Surrogate-model predictions

4H-SiC, Si on C's site next to interstitial Fe by estimated HSE06 (remark: shallow levels aren't counted) -> thermodynamic +2/+1 level above the valence band 0.99 eV
polar orthorhombic HfO2, nearest-neighbour pair of La occupying one Hf site and the Fe_Hf substitutional defect by ML-predicted HSE06 (remark: shallow levels aren't counted) -> location of ε(+1/0) above the valence band edge 0.75 eV
β-Ga2O3, Mo at a site normally held by Ga and the C-on-O substitution on neighbouring sites by estimated HSE06 (remark: shallow levels aren't counted) -> transition level above valence band (+3/+2) 1.76 eV
α-Al2O3, C at a site normally held by O and interstitial Cl on neighbouring sites by estimated HSE06 (remark: shallow levels aren't counted) -> ε(+7/+5) referenced to the valence band edge 0.22 eV
wurtzite AlN, Si occupying one N site in the first coordination shell of Be occupying one Al site by ML-predicted HSE06 (remark: shallow levels aren't counted) -> location of ε(+2/+1) above the valence band edge 1.82 eV
sphalerite ZnSe, hydrogen interstitial beside a barium atom occupying a zinc site by ML-predicted HSE06 (remark: shallow levels aren't counted) -> transition level above valence band (+1/-1) 1.79 eV
zinc-blende BN, Ta at a site normally held by B adjacent to the C interstitial by estimated HSE06 (remark: shallow levels aren't counted) -> +3/+2 level relative to the VBM 0.28 eV
A-La2O3, Ta on the La site next to Ta on the La site by ML-estimated HSE06 (remark: shallow levels aren't counted) -> (+4/+2) level measured from the valence band maximum 4.14 eV